According to ML-r2SCAN+rVV10 with HSE06 band edges, PrPt2 (110) on a hexagonal molybdenum ditelluride (0001) substrate (remark: this method failed a lab check; 4f levels left out) has a Schottky barrier height for electrons of 0.37 eV.
At the ML-r2SCAN+U on a learned potential's paths level, Mg vacancy hopping in Cu4MgO9 in P4/n (ion charge: 2, path: the easiest) shows an Em of 1.84 eV.
At the ML-HSE06 level, Mn23Ni7O40 in P-1 shows a predicted VBM–CBM gap of 1.40 eV.
At the ML-r2SCAN level, Pb8Zr7NbO24 in Pm-3m shows an incompressibility of 158 GPa.
According to ML-r2SCAN, an isolated Zr solute atom in wolfram (W) in Im-3m has an enthalpy of solution from the pure element of 0.12 eV.
At the ML-HSE06 + spin-orbit coupling level, an indium arsenide/Hg0.3125Zn0.6875S heterostructure (substrate: InP(001)) (remark: this method failed a lab check) shows a conduction band step from InAs to Hg0.3125Zn0.6875S of 0.29 eV.
According to ML-r2SCAN, a neutral Mo vacancy in TaMoO in P4/nmm (Mo-rich) has a formation energy of 2.29 eV.
According to ML-r2SCAN, the (10-10) surface of V2ZnC in P63/mmc has a work function of 4.29 eV.
At the ML-HSE06 level, a B interstitial in B2S9Se6W6 in P31m (remark: further charges may be stable) shows a (+1/0) defect level above the top of the valence band of 0.87 eV.
At the ML-HSE06 level, a Cl-for-O substitution in silver orthosilicate (Ag4SiO4) in P4_2/n (remark: further charges may be stable) shows an acceptor ionization energy (0/-1) of 1.73 eV.
At the ML-r2SCAN+rVV10 level, the (102) surface of Cd2GeSiP4 in I-42m shows a VBM depth below vacuum of 5.49 eV.
At the ML-r2SCAN+rVV10 with HSE06 band edges level, the barium orthovanadate (01-12)/magnesium bismuthate (100) heterointerface shows a valence band step from Bi2MgO6 to Ba3V2O8 of 0.30 eV.